A fitted model's guesses for known or invented materials (not first-principles results)

| Crystal | Space group | Case | Theory | Result |
|---|---|---|---|---|
| SiS2-type BeBr$_2$ | - | temperature: 300 | ML-r2SCAN+rVV10 | direction-averaged phonon thermal conductivity of the isotopically pure crystal at 300 K from the Boltzmann transport equation with r2SCAN 2.49 W/(m·K) |
| triclinic CaAl$_2$HfO$_6$ | P$\bar{1}$, triclinic | at 300 K | ML-r2SCAN meta-GGA | κ$_{lat}$ without phonon-isotope scattering 6.6 W/(m·K) |
| orthorhombic MgMn$_3$F$_8$ | C222, orthorhombic | at 300 K | ML-r2SCAN+U | κ$_{lat}$ without phonon-isotope scattering 4.0 W/(m·K) |
| triclinic Ca$_7$BeSnMo$_8$O$_{34}$ | P1, triclinic | at 300 K | ML-r2SCAN meta-GGA | κ$_{lat}$ without phonon-isotope scattering 1.31 W/(m·K) |
| Ga2SbAsO8 | Pnma | at 300 K | ML-r2SCAN meta-GGA | κ$_{lat}$ without phonon-isotope scattering 15.1 W/(m·K) |
| tetragonal LiBeNbO$_4$ | P4$_3$22, tetragonal | at 300 K | ML-r2SCAN meta-GGA | κ$_{lat}$ without phonon-isotope scattering 6.0 W/(m·K) |
| orthorhombic HfVO$_3$ | Pna2$_1$, orthorhombic | at 300 K | ML-r2SCAN+U | κ$_{lat}$ without phonon-isotope scattering 9.0 W/(m·K) |
| monoclinic CoAl$_2$Se$_4$ | P2/m, monoclinic | at 300 K | ML-r2SCAN meta-GGA | κ$_{lat}$ without phonon-isotope scattering 4.0 W/(m·K) |
| rhombohedral BaMg$_2$Nb$_2$O$_8$ | R$\bar{3}$, rhombohedral | at 300 K | ML-r2SCAN meta-GGA | κ$_{lat}$ without phonon-isotope scattering 2.75 W/(m·K) |
| monoclinic Rb$_2$Cu$_2$PaTe$_4$ | C2/m, monoclinic | at 300 K | ML-r2SCAN+rVV10 | κ$_{lat}$ without phonon-isotope scattering 0.96 W/(m·K) |
| Cu2InAlSe3S | P1 | - | ML-r2SCAN meta-GGA | direction-averaged phonon thermal conductivity of the isotopically pure crystal at 300 K from the Boltzmann transport equation with r2SCAN 5.1 W/(m·K) |
| trigonal In$_8$SbP$_7$ | P3m1, trigonal | at 300 K | ML-r2SCAN+rVV10 | κ$_{lat}$ without phonon-isotope scattering 23.0 W/(m·K) |
| tetragonal HgTaO$_3$ | P$\bar{4}$n2, tetragonal | - | ML-r2SCAN meta-GGA | direction-averaged phonon thermal conductivity of the isotopically pure crystal at 300 K from the Boltzmann transport equation with r2SCAN 1.79 W/(m·K) |
| tetragonal Mg$_5$Be$_2$Cd$_3$Hg$_6$Se$_{16}$ | I$\bar{4}$2m, tetragonal | temperature: 300 | ML-r2SCAN+rVV10 | direction-averaged phonon thermal conductivity of the isotopically pure crystal at 300 K from the Boltzmann transport equation with r2SCAN 0.72 W/(m·K) |
| ZrFeRhAl | F-43m | temperature: 300 | ML-r2SCAN meta-GGA | direction-averaged phonon thermal conductivity of the isotopically pure crystal at 300 K from the Boltzmann transport equation with r2SCAN 21.7 W/(m·K) |
| monoclinic K$_3$Nd$_2$BeGa$_5$O$_{13}$ | C2, monoclinic | - | ML-r2SCAN meta-GGA | direction-averaged phonon thermal conductivity of the isotopically pure crystal at 300 K from the Boltzmann transport equation with r2SCAN 1.45 W/(m·K) |
| BaFe2GeSe6 | I222 | - | ML-r2SCAN+rVV10 | direction-averaged phonon thermal conductivity of the isotopically pure crystal at 300 K from the Boltzmann transport equation with r2SCAN 0.77 W/(m·K) |
| USe2Br2 | P-1 | - | ML-r2SCAN meta-GGA | direction-averaged phonon thermal conductivity of the isotopically pure crystal at 300 K from the Boltzmann transport equation with r2SCAN 1.18 W/(m·K) |
| KSbP2S6 | P21 | temperature: 300 | ML-r2SCAN+rVV10 | direction-averaged phonon thermal conductivity of the isotopically pure crystal at 300 K from the Boltzmann transport equation with r2SCAN 0.57 W/(m·K) |
| cubic CaCo$_{12}$O$_{19}$ | P$\bar{4}$3m, cubic | - | ML-r2SCAN meta-GGA | direction-averaged phonon thermal conductivity of the isotopically pure crystal at 300 K from the Boltzmann transport equation with r2SCAN 32.1 W/(m·K) |
| monoclinic Yb(OH)$_2$Cl | P2$_1$/m, monoclinic | at 300 K | ML-r2SCAN+rVV10 | κ$_{lat}$ without phonon-isotope scattering 5.1 W/(m·K) |
| triclinic Al$_2$Sn$_4$O$_{11}$ | P$\bar{1}$, triclinic | - | ML-r2SCAN+rVV10 | direction-averaged phonon thermal conductivity of the isotopically pure crystal at 300 K from the Boltzmann transport equation with r2SCAN 15.1 W/(m·K) |
| trigonal Mn$_4$GeSe$_2$ | P$\bar{3}$m1, trigonal | at 300 K | ML-r2SCAN meta-GGA | κ$_{lat}$ without phonon-isotope scattering 2.51 W/(m·K) |
| monoclinic Rb$_2$PdS$_2$ | P2$_1$/c, monoclinic | at 300 K | ML-r2SCAN+rVV10 | κ$_{lat}$ without phonon-isotope scattering 1.84 W/(m·K) |